Estimates from a network trained on simulations for materials that may not exist (not simulated directly)

C4H5O2N3 in P21, at T = 300 K; ML-DFT-r2SCAN; kL (no isotope scattering) 2.02 W/m-K
K4Rb3Na2Ag9P6 in R-3m; ML-r2SCAN+rVV10; mh 0.91 mₑ
ZrPd8Ga2 in C2/m; ML-DFT-r2SCAN; formation energy from the elements -0.59 eV atom⁻¹
gallium(III) selenide (Ga2Se3) in P21/c, (010) surface plane; ML-r2SCAN+rVV10; surface energy 0.28 J/m^2
LiLuMo2O8 in I-4; ML-DFT-r2SCAN; high-frequency dielectric constant 4.30
strontium pyrotantalate (Sr2Ta2O7) in Ima2; ML-DD-r2SCANH with spin-orbit coupling; estimated E_gap 5.37 eV
AuHf deposited on a-Al2O3, interfacial oxygen 2 nm⁻²; ML-DFT-r2SCAN (remark: a learned potential made the glass; this method failed a lab check); EWF 3.86 eV
Mg2ScCo5B2 in P4/mbm, Mg/Sc site exchange, charge: 0; ML-DFT-r2SCAN; E_f (close antisite pair) 0.25 eV
Ta9In3N2 in P-3m1; ML-DFT-r2SCAN; free-carrier plasma frequency 2.89 eV
Zr2V3Sb3O16 in P21/c; ML-DFT-HSE06; high-frequency dielectric constant 4.23
Bi2Y4O9 in Pbam, (010) surface; an ML model of the study of adsorption in HSE06+D4 (starting from r2SCAN's structures); H adsorption energy (HSE06+D4) 0.37 eV
In15Ga5As12Se12 in P21/m; ML-r2SCAN+rVV10; shear modulus G 20.5 GPa